a-(HfO$_{2}$)$_{0.448}$(ZrO$_{2}$)$_{0.402}$(Al$_{2}$O$_{3}$)$_{0.149}$ by ML-r2SCAN with HSE06's shift (remark: a learned potential made the glass; this method failed a lab check) -> estimated Tauc gap 5.3 eV
a-(ZnO)$_{0.52}$(SiO$_{2}$)$_{0.48}$ by ML-r2SCAN meta-GGA (remark: a learned potential made the glass) -> static dielectric constant 8
La$_{2}$IrGe$_{3}$ in Fmmm, no. 69, (001)-oriented surface by ML-r2SCAN meta-GGA -> adsorption energy of O by r2SCAN -1.9 eV
Pmc2$_{1}$ ScAlN$_{2}$(110) [wurtzite (10-10)]/Pnma CaZrO$_{3}$(010) interface by ML-r2SCAN+rVV10 (remark: this method failed a lab check) -> work of separation 2.4 J/m²
MnHf$_{4}$S$_{8}$ in F$\bar{4}$3m, no. 216 by ML-r2SCAN+rVV10 -> bulk modulus 64 GPa
HfPd/amorphous HfO$_{2}$ by ML-r2SCAN meta-GGA (remark: a learned potential made the glass) -> unrelaxed work of separation 3.3 J/m²
YBi2Cu2O4S2 in I4/mmm by ML-r2SCAN+rVV10 (remark: without LO-TO splitting) -> highest zone-center phonon frequency 575 cm-1
junction between Al$_{0.9375}$In$_{0.0625}$N and Al$_{0.875}$In$_{0.125}$N, (10$\bar{1}$0) orientation, at the in-plane lattice constant of GaN by ML-HSE06 + SOC (remark: this method failed a lab check) -> hole barrier from the first layer into the second -0.1 eV
film of Ga(010) on Ca-terminated CaSnO$_{3}$(010) (orthorhombic perovskite structure) by ML-r2SCAN+rVV10 with HSE06 band edges -> electron barrier 0.4 eV
amorphous Se59Al41 oxide by ML-HSE06 hybrid DFT (remark: a learned potential made the glass) -> estimated gap with tail states 4.6 eV
amorphous Y$_{0.9}$La$_{0.1}$O$_{1.5}$/Ge stack by ML-r2SCAN with hybrid band edges (remark: a learned potential made the glass; this method failed a lab check) -> electron barrier 2.5 eV
Ge$_{2}$H$_{5}$Br$_{2}$Cl in Cmc2$_{1}$, no. 36 by ML-r2SCAN+rVV10 -> hole mass 1.3 m_e